Estimates, from a fitted model

For each compound: ML-estimated Debye temperature Θ_D [kelvin]; ML-estimated thermal conductivity k [W/(m K)]; ML-estimated atomic volume [Å³]; ML-estimated formation enthalpy [eV/atom]
YPt3Si 256 10.7 16.97 -1.07
Zr3H 308 17.7 18.17 -0.31
CaGe11.04P0.96Rh4 310 4.45 17.20 -0.39
FeSbRu 312 11.0 16.42 -0.09
V4Co2Se8 277 2.82 17.83 -0.76
Ba0.92Zr0.08Al5.67 391 19.4 21.8 -0.21
MgAg2GeSe4 191 0.51 25.2 -0.54
Rh4Sn3Be 319 33.4 15.55 -0.58